Machine-learning estimates, not calculations

With estimated HSE06 hybrid DFT, we obtain for Te on Se's site next to interstitial O in zinc-blende ZnSe [F-43m] a complex binding energy (neutral pair from neutral constituents, positive if bound) of 0.16 eV.

With ML-HSE06 hybrid DFT, we obtain for a W<sub>Al</sub>-Co<sub>i</sub> pair in zincblende AlAs a complex binding energy ((W<sub>Al</sub>–Co<sub>i</sub>)<sup>×</sup> formed from W<sub>Al</sub>′ + Co<sub>i</sub><sup>•</sup>, positive if bound) of 0.9 eV.

With surrogate HSE06 hybrid DFT, we obtain for a K<sub>Hf</sub>-O<sub>i</sub> pair in monoclinic HfO<sub>2</sub> a complex binding energy ((K<sub>Hf</sub>–O<sub>i</sub>)′′′′′ formed from K<sub>Hf</sub>′′′ + O<sub>i</sub>′′, positive if bound) of -0.35 eV.

With surrogate HSE06 hybrid DFT, we obtain for interstitial Li next to interstitial O in wurtzite GaN [P63mc] a complex binding energy (p-type limit, E<sub>F</sub> = E<sub>v</sub>, positive if bound) of 0.17 eV.